1. Ti₃Pd gate on a-Al₂O₃, interfacial oxygen 2 nm⁻²: ML-r2SCAN (remark: a learned potential made the glass; this method failed a lab check) effective work function 3.79 eV
2. largely disordered ZrNb on amorphous ZrO2 with 2 O/nm² between them: ML-r2SCAN (remark: a learned potential made the glass; this method failed a lab check) effective work function 3.60 eV
3. HfMo gate on a-HfO₂, interfacial oxygen 2 nm⁻²: ML-r2SCAN (remark: a learned potential made the glass; this method failed a lab check) effective work function 3.67 eV
4. crystalline W₃Rh gate on a-Al₂O₃: ML-r2SCAN (remark: a learned potential made the glass; this method failed a lab check) effective work function 4.53 eV